Approximate values from a learned model (not calculations):

Ba6Ca2NiSn9 in Amm2 by ML-r2SCAN -> formation energy from the elements -0.69 eV/atom
vanadium metal (V) in #194, tellurium dissolved at low concentration by ML-r2SCAN -> E_sol relative to the pure solute element -0.33 eV